Surrogate-model predictions

I4/mmm Ba4Sb2O(001) on Pnnm InS(100) | estimated r2SCAN+rVV10 | work of separation: 0.87 J/m²
film of Al(100) [Fm-3m] on CdSe(10-10) [P6₃mc] | estimated r2SCAN+rVV10 (remark: this method failed a lab check: work of separation) | work of separation: 0.68 J/m²
film of Ni₃B(001) [Pnma] on Sr₂NBr(0001) [R-3m] | estimated r2SCAN+rVV10 (remark: this method failed a lab check: work of separation) | work of separation: 0.69 J/m²
R-3m As(0001) on Fd-3m Si(111) | estimated r2SCAN+rVV10 (remark: this method failed a lab check: work of separation) | work of separation: 1.38 J/m²
film of As(0001) [R-3m] on Bi₂Te₂S(0001) [R-3m] | estimated r2SCAN+rVV10 (remark: this method failed a lab check: work of separation) | work of separation: 0.28 J/m²
film of TaO₂(100) [P4₂/mnm] on Nb₃Pt(110) [Pm-3n] | estimated r2SCAN+rVV10 | work of separation: 2.71 J/m²
film of HfC(100) [Fm-3m] on Bi₁₂GeO₂₀(100) [I23] | estimated r2SCAN+rVV10 (remark: this method failed a lab check: work of separation) | work of separation: 1.69 J/m²
MgTiO₃(10−14) with a Re(0001) overlayer | estimated r2SCAN+rVV10 (remark: this method failed a lab check: a work of adhesion's change between two substrates) | work of separation: 1.42 J/m²
I4/mmm NbGa3(112) on Fm-3m ScB12(100) | estimated r2SCAN+rVV10 | work of separation: 3.23 J/m²
Im-3m Mo(110) on Pm-3m CoAl(100) | estimated r2SCAN+rVV10 | work of separation: 5.67 J/m²
film of LaMg₃(100) [Fm-3m] on LaNi₂(100) [Fd-3m] | estimated r2SCAN+rVV10 | work of separation: 2.43 J/m²
film of PaIr₃(110) [Pm-3m] on HoRh(100) [Pm-3m] | estimated r2SCAN+rVV10 | work of separation: 4.67 J/m²
film of Sn(100) [I4₁/amd] on Ni₃Se₂(01-12) [R32] | estimated r2SCAN+rVV10 | work of separation: 0.72 J/m²
Pm-3n Mo3Si(110) on Pnma Co2Si(100) | estimated r2SCAN+rVV10 | work of separation: 5.46 J/m²
film of Cr₂AlC(0001) [P6₃/mmc] on Bi₂Se₃(0001) [R-3m] | estimated r2SCAN+rVV10 (remark: this method failed a lab check: work of separation) | work of separation: 2.24 J/m²
P63/mmc Zr(0001) on P-3m1 SrMg2Bi2(0001) | estimated r2SCAN+rVV10 (remark: this method failed a lab check: work of separation) | work of separation: 1.66 J/m²
film of Bi₂Ru₂O₇(110) [Fd-3m] on BaSnO₃(110) [Pm-3m] | estimated r2SCAN+rVV10 (remark: this method failed a lab check: work of separation) | work of separation: 2.13 J/m²
film of YSi₂(001) [I4₁/amd] on ZnAl₂Te₄(100) [I-4] | estimated r2SCAN+rVV10 (remark: this method failed a lab check: work of separation) | work of separation: 0.3 J/m²
film of SrPd₂(100) [Fd-3m] on AgCuS(110) [Cmcm] | estimated r2SCAN+rVV10 (remark: this method failed a lab check: work of separation) | work of separation: 2.35 J/m²
film of WB₂(0001) [P6₃/mmc] on Ge(111) [Fd-3m] | estimated r2SCAN+rVV10 (remark: this method failed a lab check: work of separation) | work of separation: 3.27 J/m²
R-3m LiPb(01-12) on Pm-3m YPd3(111) | estimated r2SCAN+rVV10 | work of separation: 1.88 J/m²
film of SiO₂(01-11) [P3₂21] on Rb₂O(111) [Fm-3m] | estimated r2SCAN+rVV10 | work of separation: 0.84 J/m²
film of MoB(001) [I4₁/amd] on TiSi₂(111) [Fddd] | estimated r2SCAN+rVV10 | work of separation: 3.29 J/m²
film of NiSi₂(111) [Fm-3m] on CdBr₂(0001) [P6₃mc] [4H polytype] | estimated r2SCAN+rVV10 (remark: this method failed a lab check: work of separation) | work of separation: 0.29 J/m²
R-3m Y2C(10-14) on P-421c Pd4Se(001) | estimated r2SCAN+rVV10 | work of separation: 3.94 J/m²
film of Sn(100) [I4₁/amd] on CuAl₂(211) [I4/mcm] | estimated r2SCAN+rVV10 | work of separation: 1.44 J/m²
film of V₂AlC(0001) [P6₃/mmc] on NbB(001) [Cmcm] | estimated r2SCAN+rVV10 | work of separation: 4.72 J/m²
Pm-3m ScRh3(111) on Pm-3m NdCd(110) | estimated r2SCAN+rVV10 | work of separation: 3.23 J/m²
Fm-3m InTe(110) on I-42d AgAlTe2(101) | estimated r2SCAN+rVV10 (remark: this method failed a lab check: work of separation) | work of separation: 0.48 J/m²
film of MoO₂(10-1) [P2₁/c] on NbSb₂(10-1) [C2/m] | estimated r2SCAN+rVV10 | work of separation: 1.08 J/m²
film of ScAl₃(100) [Pm-3m] on Na₂Se(111) [Fm-3m] | estimated r2SCAN+rVV10 (remark: this method failed a lab check: work of separation) | work of separation: 0.49 J/m²
film of Nb₃Se₄(10-10) [P6₃/m] on TiSi₂(010) [Cmcm] | estimated r2SCAN+rVV10 | work of separation: 1.76 J/m²